Within ML-r2SCAN, amorphous Co–Fe–B (64 at.% Co, 14 at.% Fe and 22 at.% B) (remark: a learned potential made the glass) is found to have a density of 8.14 g/cm³.
Within ML-r2SCAN, the (20-21) surface of Ge1 Zr2 (P6222) is found to have a surface energy γ of 1.91 J m⁻².
Within an ML model of a dielectric-dependent hybrid + SOC, the junction between PbHfO3 and KTaO3 on LaScO3(001) (remark: this method failed a lab check) is found to have a valence band discontinuity ΔEv (positive if higher in PbHfO3) of 0.81 eV.
Within ML-r2SCAN, Ga1 Ge1 Na1 O4 (R3) is found to have a B0 of 69 GPa.
amorphous SiPSrOx (Si:P:Sr = 65:21:14) was studied in ML-r²SCAN with HSE06's shift (remark: a learned potential made the glass; this method failed a lab check), where its predicted optical band gap (Tauc) equals 7.14 eV.
Within ML-r2SCAN, amorphous Si-La-Ta-O-N (cation ratio Si:La:Ta = 60:24:16, N/(N+O) = 0.34) (remark: a learned potential made the glass) is found to have a ΔEf of -2.43 eV atom⁻¹.
SrTiO3/LaAl0.5In0.5O3 on YInO3(001) was studied in an ML model of a dielectric-dependent hybrid + SOC (remark: this method failed a lab check), where its conduction band discontinuity ΔEc (positive if higher in LaAl0.5In0.5O3) equals 2.40 eV.
Al3 Ge3 Sr1 (R-3) was studied in ML-r2SCAN, where its unscreened plasma frequency equals 2.71 eV.
amorphous AlTiHfMgOx (Al:Ti:Hf:Mg = 43:27:22:8) was studied in ML-r²SCAN+rVV10 (remark: a learned potential made the glass), where its Young modulus equals 142 GPa.
Within ML-r²SCAN+rVV10, Rb6Mg4Zn2S9 (Fdd2) is found to have an average electron effective mass of 0.32 mₑ.
Ba1 Hg4 Sb2 Se6 Te1 (I-43m) was studied in ML-HSE06, where its predicted band gap equals 1.62 eV.
Ba4 Bi1 Mg3 (Cm) was studied in ML-r2SCAN, where its heat of formation equals -0.32 eV atom⁻¹.
Within ML-HSE06, Y2AuGaO5 (P31m) is found to have a predicted band gap of 2.97 eV.
SrTiV2O8 (P-3m1) was studied in ML-r2SCAN, where its heat of formation equals -2.96 eV atom⁻¹.
strontium zincate (P3121) was studied in ML-r2SCAN, where its average electron effective mass equals 0.39 mₑ.
Al1 Rh1 W3 Zr1 (P-62m) was studied in ML-PBEsol, where its intrinsic resistivity at 300 K equals 59 uOhm cm.